Q: What does ML-r2SCAN+rVV10 with HSE06 band edges give for the Ru(0001)/C(111) (diamond structure) interface?
A: The electron barrier is 4.04 eV.

Task: estimate the ML-r2SCAN+rVV10 with HSE06 band edges result for the Rh(111)/GaPO4(01−12) (berlinite type) interface.
Answer: electron barrier 2.70 eV

Q: What does ML-r2SCAN+rVV10 with HSE06 band edges give for the Co(0001)/SrF2(111) (fluorite type) interface?
A: The electron barrier is 3.45 eV.

Task: estimate the ML-r2SCAN+rVV10 with HSE06 band edges result for the Tl(0001)/Ta3N5(011) (pseudobrookite type) interface.
Answer: electron barrier 0.00 eV

Q: What does ML-r2SCAN+rVV10 with HSE06 band edges give for the RuAl(110)/Y2Si2O7(111) (thortveitite type) interface?
A: The electron barrier is 2.41 eV.

Task: estimate the ML-r2SCAN+rVV10 with HSE06 band edges result for Ir(111) on Ca-ended CaSnO3(010) (orthorhombic perovskite structure).
Answer: electron barrier 1.00 eV

Q: What does ML-r2SCAN+rVV10 with HSE06 band edges give for the Cu3Au(111)/LiYF4(101) (scheelite type) interface?
A: The electron barrier is 4.41 eV.

Task: estimate the ML-r2SCAN+rVV10 with HSE06 band edges result for the CuAu(101)/ZrO2(001) (baddeleyite structure) interface.
Answer: electron barrier 1.46 eV

Task: estimate the ML-r2SCAN+rVV10 with HSE06 band edges result for the Ni(111)/Ca-terminated CaTiO3(010) (orthorhombic perovskite type) interface.
Answer: electron barrier 1.08 eV

Task: estimate the ML-r2SCAN+rVV10 with HSE06 band edges result for the Co(0001)/Si3N4(0001) (α-silicon nitride structure) interface.
Answer: electron barrier 3.93 eV

Q: What does ML-r2SCAN+rVV10 with HSE06 band edges give for Ni(111) on ZnF2(100) (rutile structure)?
A: The electron barrier is 1.87 eV.

Q: What does ML-r2SCAN+rVV10 with HSE06 band edges give for the Tl(0001)/YOF(0001) (rhombohedral oxyfluoride type) interface?
A: The electron barrier is 2.44 eV.

Task: estimate the ML-r2SCAN+rVV10 with HSE06 band edges result for the Y(0001)/AlF3(01−12) (rhombohedral trifluoride type) interface.
Answer: electron barrier 2.46 eV

Task: estimate the ML-r2SCAN+rVV10 with HSE06 band edges result for the V(110)/Li2SiO3(100) (lithium metasilicate type) interface.
Answer: electron barrier 1.98 eV

Q: What does ML-r2SCAN+rVV10 with HSE06 band edges give for the TiN(001)/Na2O(111) (antifluorite type) interface?
A: The electron barrier is 1.09 eV.

Q: What does ML-r2SCAN+rVV10 with HSE06 band edges give for the W(110)/ZnF2(110) (rutile type) interface?
A: The electron barrier is 1.65 eV.

Task: estimate the ML-r2SCAN+rVV10 with HSE06 band edges result for In(101) on LiAlO2(100) (γ-LiAlO2 structure).
Answer: electron barrier 2.12 eV

Task: estimate the ML-r2SCAN+rVV10 with HSE06 band edges result for the Ir(111)/La-terminated La2SiO5(010) (X1 oxyorthosilicate type) interface.
Answer: electron barrier 3.09 eV

Q: What does ML-r2SCAN+rVV10 with HSE06 band edges give for Sr(111) on GaN(11−20) (wurtzite structure)?
A: The electron barrier is 1.04 eV.

Q: What does ML-r2SCAN+rVV10 with HSE06 band edges give for Co(0001) on LiF(001) (rock salt structure)?
A: The electron barrier is 6.43 eV.

Q: What does ML-r2SCAN+rVV10 with HSE06 band edges give for the Cd(0001)/LiF(110) (rock salt type) interface?
A: The electron barrier is 5.78 eV.

Task: estimate the ML-r2SCAN+rVV10 with HSE06 band edges result for the K(110)/Ga2O3(11−20) (corundum structure) interface.
Answer: electron barrier 0.00 eV

Q: What does ML-r2SCAN+rVV10 with HSE06 band edges give for the CuZn(110)/MgCO3(10−14) (calcite type) interface?
A: The electron barrier is 2.85 eV.

Task: estimate the ML-r2SCAN+rVV10 with HSE06 band edges result for Ga(010) on PbWO4(001) (scheelite structure).
Answer: electron barrier 1.18 eV

Q: What does ML-r2SCAN+rVV10 with HSE06 band edges give for RuAl(110) on SiO2(0001) (quartz structure)?
A: The electron barrier is 2.49 eV.

Task: estimate the ML-r2SCAN+rVV10 with HSE06 band edges result for the Cu3Au(111)/Si3N4(0001) (β-silicon nitride structure) interface.
Answer: electron barrier 3.91 eV

Q: What does ML-r2SCAN+rVV10 with HSE06 band edges give for CuAu(101) on Sn-ended SrSnO3(010) (orthorhombic perovskite structure)?
A: The electron barrier is 1.20 eV.

Q: What does ML-r2SCAN+rVV10 with HSE06 band edges give for the CuAu(101)/Sr-terminated SrSnO3(010) (orthorhombic perovskite type) interface?
A: The electron barrier is 0.96 eV.

Task: estimate the ML-r2SCAN+rVV10 with HSE06 band edges result for the Cu(111)/LaInO3(100) (orthorhombic perovskite type) interface.
Answer: electron barrier 1.58 eV

Task: estimate the ML-r2SCAN+rVV10 with HSE06 band edges result for the TiN(001)/Hf-terminated SrHfO3(010) (orthorhombic perovskite type) interface.
Answer: electron barrier 1.50 eV

Task: estimate the ML-r2SCAN+rVV10 with HSE06 band edges result for Pb(111) on SnO2-ended BaSnO3(001) (cubic perovskite structure).
Answer: electron barrier -0.12 eV

Task: estimate the ML-r2SCAN+rVV10 with HSE06 band edges result for the CoAl(110)/BaWO4(001) (scheelite type) interface.
Answer: electron barrier 1.90 eV